Compound & Symmetry & Functional & B0 [GPa] \\
\hline
Zn2Co5CuSb2F19 & I4/mmm & ML-r²SCAN+U & 88 \\
TaNb6Ir & Pm & ML-r2SCAN meta-GGA & 207 \\
MgB2Se4 & Pc & ML-r²SCAN+rVV10 & 54 \\
CuAu3Ga3InTe8 & P-4 & ML-r²SCAN+rVV10 & 55 \\
barium magnesium disilicate & P-42_1m & ML-r2SCAN meta-GGA & 91 \\
Hf15AgGe16 & Cm & ML-GGA-PBEsol & 135 \\
SiSnSb4Se10 & R-3m & ML-r²SCAN+rVV10 & 34.2 \\
tantalum diphosphide & R3m & ML-r²SCAN+rVV10 & 165 \\